{"compound": "GaAs/ZnxMg1−xSe (x = 0.25), strained to InAs0.0625P0.9375 (001)", "method": "ML-HSE06+SOC", "remark": "this method failed a lab check", "electron barrier from the first layer into the second [eV]": 0.6}